# Approximate values from a learned model for possibly hypothetical materials (not simulated directly)

Q: What does ML-RPBE give for the (11-2) facet of AuPdPt4 (space group C2/m, No. 12)?
A: The adsorption energy of S by RPBE is -1.4 eV.

Task: estimate the ML-RPBE result for the (130) facet of Nb4GeFe2 (space group Cmcm, No. 63).
Answer: adsorption energy of H by RPBE -1.0 eV

Q: What does ML-RPBE give for the (112) facet of Co2CaP2 (space group P4/nmm, No. 129)?
A: The adsorption energy of H by RPBE is -0.4 eV.

Q: What does ML-RPBE give for the (1-21) facet of Rh2Pd6NiIn9 (space group P-1, No. 2)?
A: The adsorption energy of OOH by RPBE is 3.8 eV.

Task: estimate the ML-BEEF-vdW, on RPBE's structures result for the (0001) surface of Sr2RhMg (space group R3m).
Answer: adsorption energy of O by BEEF-vdW -2.1 eV

Q: What does ML-RPBE give for the (001) facet of Al5Tc3B (space group Cmcm, No. 63)?
A: The adsorption energy of H by RPBE is -0.5 eV.

Q: What does ML-RPBE give for the (001) surface of Co8Ni23Cu (space group P4/mmm)?
A: The adsorption energy of O by RPBE is 0.2 eV.

Q: What does ML-RPBE give for the (010) facet of La2GeN (space group Cmcm, No. 63)?
A: The adsorption energy of O by RPBE is -1.6 eV.

Task: estimate the ML model of the study of adsorption in HSE06 (starting from r2SCAN's structures) result for the (112) facet of HfPd2Si (space group Cmcm, No. 63).
Answer: adsorption energy of CO by HSE06 -1.3 eV

Q: What does ML-RPBE give for the (331) facet of RuCo8S8 (space group Fm-3m, No. 225)?
A: The adsorption energy of N by RPBE is 0.6 eV.

Q: What does an ML model of the study of adsorption in HSE06 (starting from r2SCAN+rVV10's structures) give for the (0001) surface of Sr3GaN3 (space group P63/m)?
A: The adsorption energy of S by HSE06 is -0.9 eV.

Q: What does ML-RPBE give for the (11-20) facet of BiLiAsS (space group R3m, No. 160)?
A: The adsorption energy of H by RPBE is -0.1 eV.

Q: What does ML-DFT-r2SCAN give for the (0001) facet of Rh3Fe2 (space group R-3m, No. 166)?
A: The adsorption energy of N by r2SCAN is -0.2 eV.

Q: What does ML-DFT-r2SCAN give for the (110) facet of Zn3Ca4 (space group I-43d, No. 220)?
A: The adsorption energy of H2O by r2SCAN is -0.9 eV.

Q: What does ML-DFT-r2SCAN give for the (001) facet of Ag6Pd17Ti3Mg2 (space group P4/mmm, No. 123)?
A: The adsorption energy of CH3 by r2SCAN is 0.8 eV.

Q: What does ML-DFT-r2SCAN give for the (0001) facet of AlZr2C (space group P63/mmc, No. 194)?
A: The adsorption energy of O by r2SCAN is -3.7 eV.